Estimates for ideal, clean interfaces

tetragonal WB(001) deposited on rhombohedral RbTbSe2(10-14) by ML-r²SCAN+rVV10 (remark: this method failed a lab check: work of separation) => work of separation per unit area 0.86 J/m^2
cubic TaN(100) deposited on tetragonal Gd2BiO2(101) by ML-r²SCAN+rVV10 => work of separation per unit area 1.52 J/m^2
cubic V(110) deposited on orthorhombic LaBO3(100) by ML-r²SCAN+rVV10 (remark: this method failed a lab check: work of separation) => work of separation per unit area 1.75 J/m^2
Fm-3m CaF2(110) on Fm-3m RbI(110) by ML-r²SCAN+rVV10 => work of separation per unit area 0.31 J/m^2
P-42m AgIn5Se8(001) on Fm-3m SrS(100) by ML-r²SCAN+rVV10 => work of separation per unit area 0.55 J/m^2
orthorhombic Ru4Si3(001) deposited on cubic PdCu3(100) by ML-r²SCAN+rVV10 => work of separation per unit area 3.7 J/m^2
interface between Bi(0001) and Al2O3(01−12) (corundum type) by ML-r²SCAN+rVV10 (remark: this method failed a lab check: a work of adhesion's change between two substrates) => interface separation energy 0.36 J/m^2
orthorhombic Ga(100) deposited on cubic Na3OCl(100) by ML-r²SCAN+rVV10 (remark: this method failed a lab check: work of separation) => work of separation per unit area 1.1 J/m^2
orthorhombic BaZnF4(010) deposited on cubic LiI(110) by ML-r²SCAN+rVV10 => work of separation per unit area 0.64 J/m^2
cubic TmMg(110) deposited on cubic CoSi2(110) by ML-r²SCAN+rVV10 => work of separation per unit area 3.83 J/m^2
hexagonal Y5Ge3(0001) deposited on rhombohedral Sb(0001) by ML-r²SCAN+rVV10 => work of separation per unit area 1.64 J/m^2
P-421m BaS3(001) on F-43m BAs(100) by ML-r²SCAN+rVV10 => work of separation per unit area 1.16 J/m^2
interface between Mg(0001) and fluorite-type NiSi2(111) by ML-r²SCAN+rVV10 (remark: this method has passed no lab check, and failed one on pairs that react) => interface separation energy 1.72 J/m^2
interface between Pt(111) and scheelite-type CaWO4(112) by ML-r²SCAN+rVV10 (remark: this method failed a lab check: a work of adhesion's change between two substrates) => interface separation energy 0.75 J/m^2
cubic SmRh(100) deposited on hexagonal Ho(10-10) by ML-r²SCAN+rVV10 => work of separation per unit area 3.98 J/m^2
Cmmm Ta5B6(010) on Pm-3m NiAl(110) by ML-r²SCAN+rVV10 => work of separation per unit area 4.73 J/m^2
Pm-3m ScPt3(111) on P4/mmm Sr2Nb5O9(001) by ML-r²SCAN+rVV10 => work of separation per unit area 1.86 J/m^2
Fm-3m LuS(100) on I4/mmm Ba4As2O(001) by ML-r²SCAN+rVV10 (remark: this method failed a lab check: work of separation) => work of separation per unit area 0.66 J/m^2
rhombohedral Ni3C(01-12) deposited on tetragonal HfH2(101) by ML-r²SCAN+rVV10 => work of separation per unit area 3.33 J/m^2
hexagonal Be(0001) deposited on cubic PbTe(100) by ML-r²SCAN+rVV10 (remark: this method failed a lab check: work of separation) => work of separation per unit area 0.75 J/m^2
cubic Pd3Sn(110) deposited on tetragonal ZrGeO4(112) by ML-r²SCAN+rVV10 (remark: this method failed a lab check: work of separation) => work of separation per unit area 1.46 J/m^2
Fm-3m Rh(100) on Amm2 SrNb6O16(010) by ML-r²SCAN+rVV10 (remark: this method failed a lab check: work of separation) => work of separation per unit area 1.86 J/m^2
cubic Mo(110) deposited on tetragonal ZnAl2Se4(001) by ML-r²SCAN+rVV10 (remark: this method failed a lab check: work of separation) => work of separation per unit area 1.85 J/m^2
hexagonal WC(11-20) deposited on rhombohedral ZnSnF6(01-12) by ML-r²SCAN+rVV10 (remark: this method failed a lab check: work of separation) => work of separation per unit area 1.33 J/m^2